Estimates for ideal, clean interfaces

Crystal	Method	Remark	Work of separation [J/m²]
MnTiO3(01-12) [R-3]/MgGeP2(100) [I-42d]	ML-estimated r²SCAN+rVV10	-	1.03
R-3m Ge4As2Te7(0001) on P-3m1 CaMg2Sb2(0001)	ML-estimated r²SCAN+rVV10	-	0.42
TaP(001) [I41md]/BaTiF6(01-12) [R-3m]	ML-estimated r²SCAN+rVV10	this method failed a lab check: work of separation	1.33
PdCoO2(01-15) [R-3m]/Mg2Sn(111) [Fm-3m]	ML-estimated r²SCAN+rVV10	this method failed a lab check: work of separation	2.6
Ni(111) on V2C(111) (ζ-Fe2N structure)	ML-estimated r²SCAN+rVV10	this method has passed no lab check, and failed one on pairs that react	3.93
Fm-3m Al(110) on R-3m KBiS2(10-14)	ML-estimated r²SCAN+rVV10	this method failed a lab check: work of separation	0.85
NiSb(10-11) [P63/mmc]/TiSi2(001) [Cmcm]	ML-estimated r²SCAN+rVV10	-	2.87
Ti(0001) [P63/mmc]/Ti8C5(01-15) [R-3m]	ML-estimated r²SCAN+rVV10	-	4.33
ScGe(001) [Cmcm]/Y2Si2O7(110) [C2/m]	ML-estimated r²SCAN+rVV10	this method failed a lab check: work of separation	1.2
Al(110) [Fm-3m]/Pd4Se(100) [P-421c]	ML-estimated r²SCAN+rVV10	-	4.47
NdHg(110) [Pm-3m]/ZnS(110) [F-43m]	ML-estimated r²SCAN+rVV10	this method failed a lab check: work of separation	1.64
PtTe2(0001) [P-3m1]/Sm2O2S(0001) [P-3m1]	ML-estimated r²SCAN+rVV10	this method failed a lab check: work of separation	0.55
Cd(10-10) [P63/mmc]/Bi2TeO6(110) [Cmce]	ML-estimated r²SCAN+rVV10	this method failed a lab check: work of separation	1.54
Mo3B2(100) [P4/mbm]/SrTl(110) [Pm-3m]	ML-estimated r²SCAN+rVV10	-	2.34
Pnma Ru2Si(010) on F-43m InAs(110)	ML-estimated r²SCAN+rVV10	this method failed a lab check: work of separation	2.28
Ca(001)–TaN(10−10) (tungsten carbide type) interface	ML-estimated r²SCAN+rVV10	this method has passed no lab check, and failed one on pairs that react	2.1